Machine-learning estimates, not calculations

cubic RuAl(110)/trigonal SiO2(10-10) stack
functional: surrogate r²SCAN+rVV10
remark: this method failed a lab check: work of separation
work of separation: 2.7 J/m²

tetragonal KN3(001)/tetragonal CdZnTe2(100) [zincblende (110)] stack
functional: surrogate r²SCAN+rVV10
work of separation: 0.3 J/m²